Approximate values: calculated results with some random noise added.

Property: VBO (β-Al0.5In0.25Ga1.25O3 relative to β-In0.25Ga1.75O3); system: the β-Al0.5In0.25Ga1.25O3/β-In0.25Ga1.75O3 heterojunction, pseudomorphic on β-In0.25Ga1.75O3(−201) (remark: this method failed a lab check: barrier for holes); approximate dielectric-dependent hybrid with spin–orbit coupling value: 0.11 eV.
If you need the VBO (Zn0.5625Cd0.4375S relative to MgS) for Zn0.5625Cd0.4375S/MgS on GaAs(001), approximate HSE06 with spin–orbit coupling gives 1.0 eV.
Approximate HSE06 with spin–orbit coupling puts the VBO (InAs0.25Sb0.75 relative to In0.875Al0.125As0.375Sb0.625) for InAs0.25Sb0.75/In0.875Al0.125As0.375Sb0.625 on InAs0.25Sb0.75(001) (remark: a layer has next to no gap) at about 0.13 eV.
System: the AlAs0.0625Sb0.9375/GaAs0.1875Sb0.8125 heterojunction, pseudomorphic on GaSb(001); functional: approximate HSE06 with spin–orbit coupling; VBO (AlAs0.0625Sb0.9375 relative to GaAs0.1875Sb0.8125): about -0.67 eV.
Here the VBO (In0.6875Al0.3125As0.75P0.25 relative to In0.875Al0.125As0.75P0.25) for In0.6875Al0.3125As0.75P0.25/In0.875Al0.125As0.75P0.25 on InP(001) is given by approximate HSE06 with spin–orbit coupling as -0.01 eV.
For the Al0.5625Ga0.4375N/Al0.75Ga0.25N heterojunction, pseudomorphic on Al0.75Ga0.25N(0001) (remark: this method failed a lab check: barrier for holes), approximate HSE06 with spin–orbit coupling gives the VBO (Al0.5625Ga0.4375N relative to Al0.75Ga0.25N) as about 0.14 eV.
The entry for the CdTe/Zn0.25Cd0.75Te heterojunction, pseudomorphic on CdTe(110) records the approximate HSE06 with spin–orbit coupling VBO (CdTe relative to Zn0.25Cd0.75Te) as -0.20 eV.
Method: approximate HSE06 with spin–orbit coupling; property: VBO (In0.875Al0.125Sb relative to In0.6875Al0.3125Sb); structure: In0.875Al0.125Sb/In0.6875Al0.3125Sb on InSb(001); value: about -0.20 eV.
For the VBO (Hg0.125Zn0.75Mg0.125S relative to MgS0.25Se0.75) for Hg0.125Zn0.75Mg0.125S/MgS0.25Se0.75 on GaAs(001), the approximate HSE06 with spin–orbit coupling value is 0.44 eV.
System: the GaAs0.4375Sb0.5625/In0.8125Al0.1875As0.4375P0.5625 heterojunction, pseudomorphic on InAs0.4375P0.5625(110); functional: approximate HSE06 with spin–orbit coupling; VBO (GaAs0.4375Sb0.5625 relative to In0.8125Al0.1875As0.4375P0.5625): 0.67 eV.
With the approximate HSE06 with spin–orbit coupling functional, the VBO (Hg0.5Mg0.5S relative to Ge0.9375Sn0.0625) for the Hg0.5Mg0.5S/Ge0.9375Sn0.0625 heterojunction, pseudomorphic on Al0.625Ga0.375As(110) works out to -1.93 eV.
This section concerns the Al0.1875Ga0.8125Sb/In0.125Ga0.875As0.1875Sb0.8125 heterojunction, pseudomorphic on GaSb(110), whose VBO (Al0.1875Ga0.8125Sb relative to In0.125Ga0.875As0.1875Sb0.8125) in approximate HSE06 with spin–orbit coupling is -0.12 eV.
Method: approximate HSE06 with spin–orbit coupling; property: VBO (GaAs relative to In0.625Al0.25Ga0.125As0.1875P0.8125); structure: GaAs/In0.625Al0.25Ga0.125As0.1875P0.8125 on GaAs(001); value: about 0.35 eV.
The approximate HSE06 with spin–orbit coupling VBO (Al0.6875Ga0.3125Sb relative to Al0.25Ga0.75As0.0625Sb0.9375) for the Al0.6875Ga0.3125Sb/Al0.25Ga0.75As0.0625Sb0.9375 heterojunction, pseudomorphic on InAs(001) is -0.04 eV.
Within approximate HSE06 with spin–orbit coupling, the VBO (Cd0.25Mg0.75Te relative to Cd0.8125Mg0.1875Se0.25Te0.75) for the Cd0.25Mg0.75Te/Cd0.8125Mg0.1875Se0.25Te0.75 heterojunction, pseudomorphic on CdTe(001) comes to -0.4 eV.
The approximate HSE06 with spin–orbit coupling VBO (In0.1875Al0.375Ga0.4375N relative to GaN) for the In0.1875Al0.375Ga0.4375N/GaN heterojunction, pseudomorphic on ZnO(0001) (remark: this method failed a lab check: barrier for holes) is 0.0 eV.
